formula & space group & case & method & remark & result \\
\hline
MoO$_{3}$(10$\bar{1}$0) slab & P31m, trigonal & - & ML-r2SCAN & - & ionization energy 8.67 eV \\
P$\bar{6}$m2 MoP(10$\bar{1}$0)/I$\bar{4}$2d CuGaSe$_{2}$(110) interface & - & - & ML-r2SCAN+rVV10 with HSE06 band edges & this method failed a lab check & φ$_{Bn}$ 0.44 eV \\
SiO$_{2}$-BaO-Nb$_{2}$O$_{5}$ glass (molar ratio 46.6:39.8:13.6) & - & - & ML-r2SCAN & a learned potential made the glass & low-frequency dielectric constant 11.2 \\
junction between β-In$_{0.25}$Ga$_{1.75}$O$_{3}$ and β-Lu$_{2}$O$_{3}$, coherently strained to (010)-oriented β-Ga$_{2}$O$_{3}$ & - & - & an ML model of a dielectric-dependent hybrid + spin-orbit coupling & this method failed a lab check & VBO (β-In$_{0.25}$Ga$_{1.75}$O$_{3}$ relative to β-Lu$_{2}$O$_{3}$) -0.57 eV \\
a-HfO$_{2}$/CdRu interface & - & - & ML-r2SCAN & a learned potential made the glass & unrelaxed interfacial separation energy per unit area 0.62 J m⁻² \\
LaMo$_{4}$V$_{5}$ & P4/mmm, tetragonal & - & ML-r2SCAN & - & K$_{0}$ 153 GPa \\
Bi & R$\bar{3}$m, rhombohedral & dilute-limit Sb incorporation & ML-r2SCAN+rVV10 & - & E$_{sol}$ relative to the pure solute element 0.09 eV \\
AgAl$_{13}$TiZr & R3m, rhombohedral & - & ML-r2SCAN & - & shear elastic modulus 55 GPa \\
P6$_{3}$/mmc Ti$_{2}$GaC(0001) on a Pmmn RuB$_{2}$(100) substrate, fit 2 & - & - & ML-r2SCAN+rVV10 & this method failed a lab check & ideal work of separation 5.23 J m⁻² \\
In$_{2}$Co$_{3}$As$_{2}$ & Immm, orthorhombic & - & ML-r2SCAN & - & shear elastic modulus 53 GPa \\
PbMgF6 & R-3 & - & ML-HSE06 & - & predicted bandgap 5.42 eV \\
Sn$_{3}$Tl$_{6}$Ce$_{3}$SeBr$_{18}$F$_{7}$ & P2$_{1}$, monoclinic & - & ML-r2SCAN+D4 & - & shear elastic modulus 7.0 GPa \\
Ag2MnPdBr6 & P1 & - & ML-r2SCAN+rVV10 & - & hole mass 1.71 m0 \\
Bi$_{2}$Ni$_{2}$ZrHg(112) slab & Pnma, orthorhombic & - & ML-r2SCAN & - & vacuum work function 4.13 eV \\
InCuBa$_{2}$S$_{4}$ & P2$_{1}$/m, monoclinic & at a temperature of 300 K & ML-r2SCAN & - & κ$_{lat}$ without phonon-isotope scattering 0.94 W/mK \\
DyCsSe$_{2}$ & R$\bar{3}$m, rhombohedral & - & ML-r2SCAN+D4 & 4f levels left out & predicted bandgap 2.14 eV \\
F$\bar{4}$3m YNiBi(100) on a Fm$\bar{3}$m KI(110) substrate & - & - & ML-r2SCAN+rVV10 & this method failed a lab check & ideal work of separation 0.70 J m⁻² \\
Fm-3m Ar(111) on Pn-3m Cu2O(110) & - & - & ML-r2SCAN+rVV10 with HSE06 band edges & - & VBO (Ar relative to Cu$_{2}$O) -6.53 eV \\
a-HfO$_{2}$/crystalline NbTaC$_{2}$ interface & - & - & ML-r2SCAN & a learned potential made the glass; this method failed a lab check & effective workfunction Φ$_{eff}$ 4.00 eV \\
Be$_{4}$ScLiAs$_{2}$P$_{2}$ & Imm2, orthorhombic & - & ML-r2SCAN & - & K$_{0}$ 83 GPa \\
MnGdGeO$_{5}$ & P$\bar{1}$, triclinic & - & ML-r2SCAN+U & - & K$_{0}$ 134 GPa \\
W$_{3}$GeS$_{4}$ & I$\bar{4}$2m, tetragonal & neutral $\mathrm{v_{S}}$ defect, in the sulfur-rich limit & ML-r2SCAN & - & energy of formation 3.10 eV \\
BiMnP(021) slab & C2, monoclinic & - & ML-r2SCAN+rVV10 & - & surface energy 0.63 J m⁻² \\
GaInSrAs$_{2}$ & R3m, rhombohedral & $\mathrm{v_{As}}$ defect & ML-HSE06 & further charges may be stable & (1+/0) level relative to the valence band maximum 0.12 eV \\